Approximate values from a learned model for possibly hypothetical materials.

1. B6Hf3Ir5Mg6Sn10 [Pnma]: ML-r2SCAN abs. cross section per particle volume (small sphere in water, 400–700 nm) 10.9 μm²/μm³
2. LiNi3Se8 [C2/m]: ML-r²SCAN+rVV10 abs. cross section per particle volume (small sphere in water, 400–700 nm) 20.6 μm²/μm³
3. Y8Sn3Te4S [R-3m]: ML-r²SCAN+rVV10 abs. cross section per particle volume (small sphere in water, 400–700 nm) 15.7 μm²/μm³
4. Sc4Ba3Au2 [P-3m1]: ML-r2SCAN abs. cross section per particle volume (small sphere in water, 400–700 nm) 29.2 μm²/μm³
5. BaBiPdSb [Pmma]: ML-r²SCAN+rVV10 abs. cross section per particle volume (small sphere in water, 400–700 nm) 19.4 μm²/μm³
6. Cd3PdSe8 [C2/m]: ML-r²SCAN+rVV10 abs. cross section per particle volume (small sphere in water, 400–700 nm) 15.9 μm²/μm³
7. CuRu3 [C2/m]: ML-r2SCAN abs. cross section per particle volume (small sphere in water, 400–700 nm) 6.74 μm²/μm³
8. CrMo3W4 [Pmmm]: ML-r2SCAN abs. cross section per particle volume (small sphere in water, 400–700 nm) 9.9 μm²/μm³
9. CaTi2AuN [P4mm]: ML-r2SCAN abs. cross section per particle volume (small sphere in water, 400–700 nm) 19.0 μm²/μm³
10. Ge7W10 [P-31m]: ML-r2SCAN abs. cross section per particle volume (small sphere in water, 400–700 nm) 13.1 μm²/μm³
11. TiAl8 [I4/mmm]: ML-r2SCAN abs. cross section per particle volume (small sphere in water, 400–700 nm) 6.82 μm²/μm³
12. Ag2In8Ni [P4/mmm]: ML-r2SCAN abs. cross section per particle volume (small sphere in water, 400–700 nm) 7.69 μm²/μm³